The numbers that follow are not calculations or measurements: all are machine-learned estimates of what the specified method would give. Some random noise has been added.

For the E$_b$ (neutral defects, energy released on pairing) for the tungsten–carbon complex (W$_\text{i}$–C$_\text{i}$) in germanium (Ge), the ML-predicted HSE06 value is about 2.1 eV.
Here the segregation energy per dopant atom for antimony on the Ge sublattice at the interface that Ge(100) forms with amorphous HfO2 (remark: an idealized interface; a learned potential made the glass) is given by ML-predicted r2SCAN as about -0.4 eV.
With the ML-predicted HSE06 functional, the binding energy (positive if they attract) (between neutral defects) for the vacancy-iron pair (V(W)–Fe(i)) in 2H-WSe2 (P6_3/mmc) works out to about 3.68 eV.
If ML-predicted r²SCAN+rVV10 is used for Al(111) on ZrSi(210) with aluminum at 9.1 atoms per nm² between them (remark: this method has passed no lab check, and failed one on pairs that react), the resulting work of separation (relaxed, with the impurity staying on whichever surface gives the lower energy) is 1.76 J m⁻².
